Within ML-r²SCAN, orthorhombic Sn3O2(PO4) (Cmc2_1) is found to have a bulk elastic modulus of 27.5 GPa.

Within ML-r2SCAN+rVV10, the (Zn_Ge + Ge_Zn) defect complex in triclinic Zn2CdHg4Ge2S11 (P1) (charge: 0) is found to have an E_f (close antisite pair) of 1.01 eV.

Within ML-r2SCAN+rVV10, the (010) surface plane of monoclinic CuMgCdTe3 (C2/m) is found to have a surface energy of 0.36 J/m2.

Within an ML model of a dielectric-dependent hybrid + SOC, the junction between NaTaO3 and LaGaxY1−xO3 (x = 0.25), (001) orientation, at the in-plane lattice constant of K0.5Ag0.5NbO3 (remark: this method failed a lab check) is found to have a valence band step from LaGa0.25Y0.75O3 to NaTaO3 of -0.11 eV.

A dilute Rh solute in Ni (Fm-3m) was studied in ML-r²SCAN, where its E_sol relative to the pure solute element equals 0.18 eV.

the junction between NaxAg1−xNbO3 (x = 0.5) and AgNbO3, (001) orientation, at the in-plane lattice constant of K0.5Ag0.5NbO3 was studied in an ML model of a dielectric-dependent hybrid + SOC (remark: this method failed a lab check), where its valence band step from AgNbO3 to Na0.5Ag0.5NbO3 equals -0.19 eV.

triclinic Mg2AlAsN4 (P-1) (temperature: 300) was studied in ML-r²SCAN, where its isotopically pure average lattice thermal conductivity at 300 K (r2SCAN, BTE) equals 51 W/(m·K).

Within ML-r2SCAN+rVV10, the Ag(110)–monolayer SnSe2 interface is found to have an unrelaxed interfacial cleavage energy of 1.09 J/m2.

Within ML-r²SCAN, amorphous W30B54Al16 (remark: a learned potential made the glass; the modulus is about 15% above a fully relaxed glass's) is found to have a Young's modulus E of 246 GPa.

the Nb2CS2–monolayer GeS interface was studied in ML-r2SCAN+rVV10, where its unrelaxed interfacial cleavage energy equals 0.35 J/m2.

hexagonal Dy4Hf6Ti5N15 (P6_3/mmc) was studied in ML-r²SCAN, where its intrinsic resistivity at 300 K equals 71 μΩ-cm.

Within ML-HSE, monoclinic BiSnF5 (C2/c) is found to have an estimated band gap E_g of 4.25 eV.

Within ML-GGA-PBEsol, ErZr3TaHg4Mo5 (Im-3m) is found to have a formation energy of -0.06 eV atom⁻¹.

Within ML-r2SCAN+rVV10 with HSE06 band edges, Ni2Ge(001) on AgYTe2(001), fit 2 (remark: this method failed a lab check) is found to have a Schottky barrier to the conduction band of 0.59 eV.

Tl3CeSb2Te6 (P21212) was studied in ML-r2SCAN+rVV10, where its formation energy equals -0.56 eV atom⁻¹.

orthorhombic Ba4Tl9Zn4Cd3Rh (Pmmm) was studied in ML-r²SCAN, where its intrinsic resistivity at 300 K equals 68 μΩ-cm.

Within ML-r2SCAN+rVV10, cubic Mn6Tl2NF (Fm-3m) is found to have a shear elastic modulus of 48.8 GPa.

TiAl3(101)/GdNbO4(110) was studied in ML-r2SCAN+rVV10 (remark: this method failed a lab check), where its work of separation per unit area equals 1.44 J/m2.

Within ML-r2SCAN+rVV10, Mo2N(001)/CdSnP2(100) (remark: this method failed a lab check) is found to have a work of separation per unit area of 2.15 J/m2.

Within ML-r²SCAN, monoclinic CsAlSi2As4 (P2) is found to have an electronic dielectric permittivity ε_el (r2SCAN meta-GGA) of 8.1.

glassy Si0.67Al0.25Y0.08O0.917N0.612 was studied in an ML model of a learned potential, where its volumetric mass density equals 2.98 g cm⁻³.

Within ML-r²SCAN, tetragonal Ti8AgZn3 (P4/mmm) is found to have an unscreened plasma frequency ω_p from the r²SCAN functional of 3.04 eV.

Within ML-r²SCAN, Tm4Ir7Ge6 (Im-3m) is found to have a plasma energy of 2.62 eV.

Within ML-r2SCAN with HSE06 band edges, interstitial H in GaAlP2 (P-4m2) (in the growth that favours it most) (remark: further charges may be stable) is found to have an E_form (E_F at midgap) of 2.11 eV.

Within ML-r2SCAN+rVV10 with HSE06 band edges, SrAg5(10-10) on ZnSe(110) (remark: this method failed a lab check) is found to have a Schottky barrier to the conduction band of 0.80 eV.

Within ML-r²SCAN, crystalline CdNiN2 in contact with a-ZrO2 (remark: a learned potential made the glass; this method failed a lab check) is found to have an effective work function (EWF) of 4.11 eV.

The (10-11) surface plane of trigonal CaMg2S3 (P-3m1) was studied in ML-r2SCAN+rVV10, where its ionization potential equals 5.33 eV.

Within ML-GGA-PBEsol, monoclinic Li3Mg2SbO6 (C2/m) is found to have a bulk elastic modulus of 103 GPa.

the Tl(0001)–monolayer BiOI interface was studied in ML-r2SCAN+rVV10 with HSE06 band edges (remark: this method failed a lab check), where its Schottky barrier to the conduction band equals -0.57 eV.

the Ti(11-20)–monolayer PtSe2 interface was studied in ML-r2SCAN+rVV10, where its unrelaxed interfacial cleavage energy equals 5.71 J/m2.

Within ML-r²SCAN, hexagonal Zr6PtGa2 (P-62m) is found to have an estimated band gap E_g of 0.00 eV.

the junction between AlAs1−xSbx (x = 0.75) and CdxMg1−xS (x = 0.875), (001) orientation, at the in-plane lattice constant of AlAs0.125Sb0.875 was studied in ML-HSE06 + SOC (remark: this method failed a lab check), where its conduction band step from AlAs0.25Sb0.75 to Cd0.875Mg0.125S equals -0.93 eV.